Estimates for ideal, clean interfaces

formula & method & remark & result \\
\hline
Fm-3m Co2FeGa(111) on P-3m1 Ta2C(0001) & ML-predicted r2SCAN+rVV10 & - & work of separation per unit area 5.4 J/m^2 \\
Cu2SnTe3(010) [Imm2] covered by NiAs(10-11) [P63/mmc] & ML-predicted r2SCAN+rVV10 & - & work of separation per unit area 1.2 J/m^2 \\
Co(10-10) [P63/mmc] covered by Ni3Si(111) [Pm-3m] & ML-predicted r2SCAN+rVV10 & - & work of separation per unit area 4 J/m^2 \\
BaZnF4(010) [Cmc21] covered by InN(11-20) [P63mc] & ML-predicted r2SCAN+rVV10 & - & work of separation per unit area 0.5 J/m^2 \\
SrAgP(10-12) [P63/mmc] covered by Al(100) [Fm-3m] & ML-predicted r2SCAN+rVV10 & this method failed a lab check: work of separation & work of separation per unit area 1.4 J/m^2 \\
WC(10-11) [P-6m2] covered by PdGe(011) [Pnma] & ML-predicted r2SCAN+rVV10 & - & work of separation per unit area 2.9 J/m^2 \\
Li3Sb(110) [Fm-3m] covered by SrTiO3(100) [Pm-3m] & ML-predicted r2SCAN+rVV10 & - & work of separation per unit area 1.4 J/m^2 \\
HoMg(100) [Pm-3m] covered by W(100) [Im-3m] & ML-predicted r2SCAN+rVV10 & - & work of separation per unit area 3.5 J/m^2 \\
Ba3TiS5(001) [I4/mcm] covered by LiZn(100) [Fd-3m] & ML-predicted r2SCAN+rVV10 & this method failed a lab check: work of separation & work of separation per unit area 0.9 J/m^2 \\
Sr3P4(100) [Fdd2] covered by SrHg(100) [Pm-3m] & ML-predicted r2SCAN+rVV10 & this method failed a lab check: work of separation & work of separation per unit area 1.6 J/m^2 \\
Sm2O2S(0001) [P-3m1] covered by KO(010) [Cmce] & ML-predicted r2SCAN+rVV10 & - & work of separation per unit area 0.5 J/m^2 \\
TlI(010) [Cmcm] covered by AgScSe2(10-12) [P-3m1] & ML-predicted r2SCAN+rVV10 & - & work of separation per unit area 0.4 J/m^2 \\
CoPt(001) [P4/mmm] covered by Zr5Al3C(0001) [P63/mcm] & ML-predicted r2SCAN+rVV10 & - & work of separation per unit area 4.6 J/m^2 \\
Fm-3m Co2MnGe(100) on Pnma Ir3Si4(100) & ML-predicted r2SCAN+rVV10 & - & work of separation per unit area 4.4 J/m^2 \\
P63/mmc Be(10-11) on P-3m1 CaZn2As2(10-11) & ML-predicted r2SCAN+rVV10 & this method failed a lab check: work of separation & work of separation per unit area 1.1 J/m^2 \\
LiO(0001) [P63/mmc] covered by ThNi2(10-11) [P6/mmm] & ML-predicted r2SCAN+rVV10 & this method failed a lab check: work of separation & work of separation per unit area 5.3 J/m^2 \\
Pm-3m BaMoO3(100) on R-3m B13C2(0001) & ML-predicted r2SCAN+rVV10 & - & work of separation per unit area 3 J/m^2 \\
SnO2(110) [P42/mnm] covered by Rb2S(110) [Fm-3m] & ML-predicted r2SCAN+rVV10 & - & work of separation per unit area 0.8 J/m^2 \\
Sb(0001) on Ta3N5(110) (pseudobrookite structure) & ML-predicted r2SCAN+rVV10 & this method failed its lab check & interface separation energy 0.5 J/m^2 \\
BaAgSb(10-10) [P63/mmc] covered by KLaTe2(10-14) [R-3m] & ML-predicted r2SCAN+rVV10 & - & work of separation per unit area 0.7 J/m^2 \\
Rb2CaH4(001) [I4/mmm] covered by Sb2Te(0001) [P-3m1] & ML-predicted r2SCAN+rVV10 & this method failed a lab check: work of separation & work of separation per unit area 0.2 J/m^2 \\
RbDyO2(0001) [R-3m] covered by Au(100) [Fm-3m] & ML-predicted r2SCAN+rVV10 & this method failed a lab check: work of separation & work of separation per unit area 0.5 J/m^2 \\
AlB2(10-12) [P6/mmm] covered by MoB(001) [I41/amd] & ML-predicted r2SCAN+rVV10 & - & work of separation per unit area 3.7 J/m^2 \\
Fm-3m Rb2S(110) on P63mc ZnO(10-10) & ML-predicted r2SCAN+rVV10 & - & work of separation per unit area 1.1 J/m^2 \\
FeRh(100) [Pm-3m] covered by IrO2(110) [P42/mnm] & ML-predicted r2SCAN+rVV10 & - & work of separation per unit area 4.5 J/m^2 \\
Ti5Si3(0001) [P63/mcm] covered by HfMo2(100) [Fd-3m] & ML-predicted r2SCAN+rVV10 & - & work of separation per unit area 4.5 J/m^2 \\
BeO2H2(001) [P212121] covered by MgBr2(0001) [P-3m1] & ML-predicted r2SCAN+rVV10 & - & work of separation per unit area 0.2 J/m^2 \\
YScO3(100) [Pnma] covered by OsSb2(110) [Pnnm] & ML-predicted r2SCAN+rVV10 & - & work of separation per unit area 0.7 J/m^2 \\
WC(10-11) [P-6m2] covered by In(110) [I4/mmm] & ML-predicted r2SCAN+rVV10 & - & work of separation per unit area 2.5 J/m^2 \\
CoSn(0001) [P6/mmm] covered by Bi(01-15) [R-3m] & ML-predicted r2SCAN+rVV10 & - & work of separation per unit area 2 J/m^2 \\
LaCd(110) [Pm-3m] covered by LaMg(110) [Pm-3m] & ML-predicted r2SCAN+rVV10 & - & work of separation per unit area 1.9 J/m^2 \\
BaMg2P2(0001) [P-3m1] covered by TiIr3(110) [Pm-3m] & ML-predicted r2SCAN+rVV10 & this method failed a lab check: work of separation & work of separation per unit area 3.2 J/m^2 \\